## tetragonal Ba2MnPt4Al3 [#115]
ML-r²SCAN results
Fermi velocity v_F (rms): 4.5 ×10⁵ m/s

## Cr2ZnAu9 [P4/mmm]
ML-r²SCAN results
Fermi velocity v_F (rms): 7.5 ×10⁵ m/s